Machine-learning estimates, not calculations

* monoclinic ZrO2, sulfur–tungsten complex (S(O)–W(Zr)): ML-HSE06 (remark: shallow levels aren't counted) ε(+1/0) − Ev 3.4 eV
* 2H-WSe2 (space group P6_3/mmc, #194), sulfur–copper complex (S(Se)–Cu(i)): ML-predicted HSE06 Eb for neutral defects (energy released on pairing) 0.04 eV